Output of a DFT surrogate:

Formula	Space group	Method	Static dielectric constant κ
SrInAsO	P63mc	ML-r²SCAN	13.3
abhurite (Sn₂₁O₂₀H₁₄Cl₁₆)	-	ML-r²SCAN	18.0